# Estimates from a network trained on simulations (not simulated directly)

We ran ML-r²SCAN on tetragonal MgNiIr4Al2 (P4/mmm) and found that its visible light transmittance of a 10 nm film is 20.0 %.

We ran ML-r²SCAN on RaSi (P212121) and found that its visible light transmittance of a 10 nm film is 33.2 %.

We ran ML-r²SCAN on tetragonal Ba12YAl8Ge (P4mm) and found that its visible light transmittance of a 10 nm film is 32.6 %.

When trigonal La2GdGa6Pd9 (P3m1) is calculated with ML-r²SCAN, the visible light transmittance of a 10 nm film is 36.6 %.

We ran ML-r²SCAN on tetragonal Ta2W3 (I4/mmm) and found that its visible light transmittance of a 10 nm film is 21.7 %.

We ran ML-r²SCAN on NbPtRuIr (Pmmm) and found that its visible light transmittance of a 10 nm film is 7.44 %.

When monoclinic Sm6Ge2Se3S (C2/m) is calculated with ML-r²SCAN+rVV10, the visible light transmittance of a 10 nm film is 48.9 %.

We ran ML-r²SCAN on trigonal BaGa3Sn (P-3m1) and found that its visible light transmittance of a 10 nm film is 17.4 %.

We ran ML-r²SCAN on tetragonal Ti4Pt3Ge (I4/mmm) and found that its visible light transmittance of a 10 nm film is 24.0 %.

We ran ML-r²SCAN on orthorhombic Ca3Zn2Al7 (Cmmm) and found that its visible light transmittance of a 10 nm film is 17.7 %.

We ran ML-r²SCAN on rhombohedral LaY2Zn2Ga7 (R-3m) and found that its visible light transmittance of a 10 nm film is 14.9 %.

When tetragonal SeNi5Si (P4/mmm) is calculated with ML-r²SCAN, the visible light transmittance of a 10 nm film is 25.3 %.

We ran ML-r²SCAN on tetragonal Ag3YS4 (I-42m) and found that its visible light transmittance of a 10 nm film is 89 %.

When BaPtAs (P-6m2) is calculated with ML-r²SCAN+rVV10, the visible light transmittance of a 10 nm film is 53.0 %.

We ran ML-r²SCAN on trigonal Zr4SAs2Te (P-3m1) and found that its visible light transmittance of a 10 nm film is 34.5 %.

When orthorhombic AsLaAu2 (Amm2) is calculated with ML-r²SCAN, the visible light transmittance of a 10 nm film is 25.5 %.